Estimated by a model fitted to DFT

ML-estimated r2SCAN+rVV10 run on Al (110)/Sb2Se3 (100) interface (remark: this method failed a lab check: work of separation) finished: work of separation per unit area = 0.7 J/m^2
ML-estimated r2SCAN+rVV10 run on Pm-3n Mo3Ga(100) on I-4 ZnGa2Se4(100) (remark: this method failed a lab check: work of separation) finished: work of separation per unit area = 2.1 J/m^2
ML-estimated r2SCAN+rVV10 run on body-centered cubic W (111)/Li3Sb (111) interface (remark: this method failed a lab check: work of separation) finished: work of separation per unit area = 2.2 J/m^2
ML-estimated r2SCAN+rVV10 run on I4/mcm Ta2B(211) on Im-3m Ir3Ge7(110) finished: work of separation per unit area = 3.7 J/m^2
ML-estimated r2SCAN+rVV10 run on Fm-3m Na2Se(111) on R-3m Ge4As2Te7(0001) finished: work of separation per unit area = 0.3 J/m^2
ML-estimated r2SCAN+rVV10 run on HfSiO4 (100)/K2Te (111) interface finished: work of separation per unit area = 0.3 J/m^2
ML-estimated r2SCAN+rVV10 run on R-3c LaCuO3(11-20) on Pm-3m PbTiO3(110) (remark: this method failed a lab check: work of separation) finished: work of separation per unit area = 2.8 J/m^2
ML-estimated r2SCAN+rVV10 run on Be (0001)/HfO2 (100) (polar orthorhombic hafnia structure) (remark: this method failed a lab check: a work of adhesion's change between two substrates) finished: interface separation energy = 1.2 J/m^2
ML-estimated r2SCAN+rVV10 run on LiCl (100)/CdUO4 (010) interface finished: work of separation per unit area = 0.5 J/m^2
ML-estimated r2SCAN+rVV10 run on Pm-3m TmTl(111) on Fd-3m NdMg2(111) finished: work of separation per unit area = 1.9 J/m^2
ML-estimated r2SCAN+rVV10 run on MnPt (101)/WS2 (0001) interface (remark: this method failed a lab check: work of separation) finished: work of separation per unit area = 0.8 J/m^2
ML-estimated r2SCAN+rVV10 run on Pnma SrH2(001) on P4mm BaTiO3(100) finished: work of separation per unit area = 1.5 J/m^2
ML-estimated r2SCAN+rVV10 run on Cr3Si (100)/Ti2GaN (0001) interface finished: work of separation per unit area = 5 J/m^2
ML-estimated r2SCAN+rVV10 run on CoAl(110) on WB(110) (α-MoB structure) (remark: this method has passed no lab check, and failed one on pairs that react) finished: interface separation energy = 3.9 J/m^2
ML-estimated r2SCAN+rVV10 run on Fd-3m LuIr2(111) on C2/c ZnSiO3(100) (remark: this method failed a lab check: work of separation) finished: work of separation per unit area = 3.4 J/m^2
ML-estimated r2SCAN+rVV10 run on Sm (0001)/rhombohedral Ga2O3 (0001) interface (remark: this method failed a lab check: work of separation) finished: work of separation per unit area = 2.8 J/m^2